Surrogate-model predictions

[ML-estimated HSE06] ZnTe, interstitial oxygen atom neighboring the tellurium vacancy: binding energy (positive if they attract) (between neutral defects) = 1.12 eV
[estimated HSE06] AlN, aluminum vacancy neighboring iron on the aluminum site: binding energy (positive if they attract) (Fe_Al(0) + v_Al(+1) → Fe_Al–v_Al(+1)) = 0.19 eV
[ML-HSE06] tungstenite (WS2) in P63/mmc, #194, molybdenum on the tungsten site neighboring fluorine on the sulfur site: binding energy (positive if they attract) (F_S(+1) + Mo_W(0) → F_S–Mo_W(+1)) = -0.03 eV
[estimated HSE06] bixbyite In2O3 in Ia-3, #206, interstitial carbon atom neighboring molybdenum on the indium site: binding energy (positive if they attract) (Fermi level at mid-gap) = -2.12 eV
[ML-HSE06] zinc-blende GaAs in F-43m, S on As's site next to interstitial vanadium (V, which isn't a vacancy): binding energy (positive if they attract) (S_As(+1) + vanadium_i(0) + e⁻ → S_As–vanadium_i(0)) = 0.45 eV
[estimated HSE06] diamond cubic Si in Fd-3m, B on Si's site next to Pd on Si's site: binding energy (positive if they attract) (Fermi level at the valence band's top) = 0.71 eV
[ML-estimated HSE06] theta-Al2O3, interstitial chromium atom neighboring the aluminum vacancy: binding energy (positive if they attract) (v_Al(0) + Cr_i(+3) → v_Al–Cr_i(+3)) = 3.64 eV
[surrogate HSE06] β-Ga2O3 in C2/m, #12, interstitial lithium atom neighboring the gallium self-interstitial: binding energy (positive if they attract) (Fermi level at mid-gap) = -0.84 eV
[ML-estimated HSE06] GaN, tantalum on the gallium site neighboring germanium on the gallium site: binding energy (positive if they attract) (Ge_Ga(+1) + Ta_Ga(0) → Ge_Ga–Ta_Ga(+1)) = 0.08 eV
[surrogate HSE06] zinc-blende SiGe, interstitial nitrogen atom neighboring copper on the germanium site, ordered alloy structure: binding energy (positive if they attract) (between neutral defects) = 1.37 eV
[ML-predicted HSE06] monoclinic HfO2 in P21/c, #14, zirconium on the hafnium site neighboring iron on the hafnium site: binding energy (positive if they attract) (Fe_Hf(0) + Zr_Hf(0) → Fe_Hf–Zr_Hf(0)) = 0.03 eV
[ML-HSE06] HfZrO4 in Pc, #7, rhenium on the hafnium site neighboring aluminum on the zirconium site, ordered alloy structure: binding energy (positive if they attract) (Al_Zr(-1) + Re_Hf(-1) → Al_Zr–Re_Hf(-2)) = -0.02 eV
[ML-estimated HSE06] 2H-MoS2, interstitial chromium atom neighboring an interstitial carbon atom: binding energy (positive if they attract) (C_i(-1) + Cr_i(+1) → C_i–Cr_i(0)) = 1.99 eV
[estimated HSE06] cubic Y2O3 in Ia-3, F on O's site next to K on Y's site: binding energy (positive if they attract) (between neutral defects) = 4.75 eV
[surrogate HSE06] Cu2O in Pn-3m, interstitial C next to interstitial N: binding energy (positive if they attract) (between neutral defects) = 2.21 eV
[ML-HSE06] 4H-SiC, phosphorus on the carbon site neighboring nitrogen on the silicon site: binding energy (positive if they attract) (N_Si(0) + P_C(+1) → N_Si–P_C(+1)) = 1.3 eV
[ML-estimated HSE06] CuAu-I ordered InGaAs2 in P-4m2, #115, interstitial cobalt atom neighboring beryllium on the gallium site, ordered alloy structure: binding energy (positive if they attract) (Be_Ga(-1) + Co_i(+1) → Be_Ga–Co_i(0)) = 0.52 eV
[ML-HSE06] monoclinic ZrO2, yttrium on the zirconium site neighboring barium on the zirconium site: binding energy (positive if they attract) (Ba_Zr(0) + Y_Zr(-1) → Ba_Zr–Y_Zr(-1)) = 0.31 eV
[ML-predicted HSE06] ZnO, strontium on the zinc site neighboring tin on the zinc site: binding energy (positive if they attract) (Sn_Zn(+1) + Sr_Zn(0) → Sn_Zn–Sr_Zn(+1)) = -0.03 eV
[ML-HSE06] α-quartz SiO2, silicon vacancy neighboring arsenic on the oxygen site: binding energy (positive if they attract) (between neutral defects) = 8.1 eV
[ML-predicted HSE06] Si2N2O in Cmc21, #36, interstitial beryllium atom neighboring a silicon-on-nitrogen antisite: binding energy (positive if they attract) (Si_N(-1) + Be_i(+2) → Si_N–Be_i(+1)) = 3 eV
[surrogate HSE06] anatase TiO2 in I41/amd, #141, phosphorus on the oxygen site neighboring aluminum on the titanium site: binding energy (positive if they attract) (Al_Ti(-1) + P_O(-1) → Al_Ti–P_O(-2)) = 0.06 eV
[ML-predicted HSE06] rutile GeO2 in P42/mnm, Nb on Ge's site next to interstitial K: binding energy (positive if they attract) (Nb_Ge(+1) + K_i(+1) → Nb_Ge–K_i(+2)) = -0.23 eV
[surrogate HSE06] InGaZnO4 in P2/m, As on In's site next to a vacancy of O, an ordered alloy: binding energy (positive if they attract) (As_In(0) + v_O(+2) → As_In–v_O(+2)) = 0.95 eV
[ML-HSE06] Ge, nitrogen substitutional neighboring a cobalt substitutional: binding energy (positive if they attract) (Co_Ge(-1) + N_Ge(-1) → Co_Ge–N_Ge(-2)) = 0.7 eV
[ML-estimated HSE06] cassiterite (SnO2), tin vacancy neighboring tungsten on the tin site: binding energy (positive if they attract) (Fermi level at mid-gap) = 2.03 eV
[estimated HSE06] ZrSiO4 in I41/amd, Mg on Si's site next to Mn on Si's site: binding energy (positive if they attract) (Mg_Si(-1) + Mn_Si(+1) → Mg_Si–Mn_Si(0)) = 1 eV
[ML-HSE06] InP, interstitial nitrogen atom neighboring niobium on the indium site: binding energy (positive if they attract) (between neutral defects) = 1.17 eV
[ML-HSE06] ZnSe, niobium on the zinc site neighboring lithium on the zinc site: binding energy (positive if they attract) (between neutral defects) = 2.37 eV
[ML-estimated HSE06] β-Si3N4 in P63/m, Mn on Si's site next to Zr on Si's site: binding energy (positive if they attract) (Fermi level at the conduction band's bottom) = -1.2 eV
[estimated HSE06] zircon-type HfSiO4, titanium on the hafnium site neighboring sodium on the silicon site: binding energy (positive if they attract) (Na_Si(-2) + Ti_Hf(0) → Na_Si–Ti_Hf(-2)) = 0.96 eV
[ML-HSE06] MgO, interstitial fluorine atom neighboring sulfur on the oxygen site: binding energy (positive if they attract) (between neutral defects) = 0.88 eV